Surrogate-model predictions

- R-3m PtCoO2(01-12) on Imm2 Cu2SnTe3(010): ML-estimated r2SCAN+rVV10 work of separation 1.2 J/m^2
- P213 PdGa(100) on P-31m CdAs2O6(10-10): ML-estimated r2SCAN+rVV10 (remark: this method failed a lab check: work of separation) work of separation 1.5 J/m^2
- tetragonal MoO₂(100)/TiRu(110): ML-estimated r2SCAN+rVV10 work of separation 3.1 J/m^2
- NaF(001) with an Os(0001) overlayer: ML-estimated r2SCAN+rVV10 (remark: this method failed a lab check: a work of adhesion's change between two substrates) work of separation 0.5 J/m^2
- R-3m NaErS2(10-14) on P42/nmc Zn3P2(100): ML-estimated r2SCAN+rVV10 work of separation 0.9 J/m^2
- Fm-3m ThP(100) on I41md NbAs(001): ML-estimated r2SCAN+rVV10 work of separation 2.8 J/m^2
- Ni(100)/Ti₂C(100): ML-estimated r2SCAN+rVV10 work of separation 4.1 J/m^2
- Pm-3m TiIr3(111) on R-3m Ba3Nb2O8(0001): ML-estimated r2SCAN+rVV10 (remark: this method failed a lab check: work of separation) work of separation 0.5 J/m^2
- hexagonal NbN(10-10)/InP(100): ML-estimated r2SCAN+rVV10 (remark: this method failed a lab check: work of separation) work of separation 1.2 J/m^2
- ThSiO₄(110)/Cu₂MgSiSe₄(110): ML-estimated r2SCAN+rVV10 work of separation 0.8 J/m^2
- Al(001) on TaC(110) (rock salt structure): ML-estimated r2SCAN+rVV10 (remark: this method has passed no lab check, and failed one on pairs that react) work of separation 3.5 J/m^2
- PdCoO₂(01-12)/NbIr₃(110): ML-estimated r2SCAN+rVV10 work of separation 3.2 J/m^2
- Ru₄Si₃(001)/Fe(110): ML-estimated r2SCAN+rVV10 work of separation 4.2 J/m^2
- R-3c AlF3(11-20) on P4mm BaTiO3(100): ML-estimated r2SCAN+rVV10 work of separation 0.8 J/m^2
- Fm-3m Pt(100) on P6/mmm HfB2(11-20): ML-estimated r2SCAN+rVV10 work of separation 5.6 J/m^2
- Si₂N₂O(010)/Ca₃VN₃(010): ML-estimated r2SCAN+rVV10 work of separation 2.6 J/m^2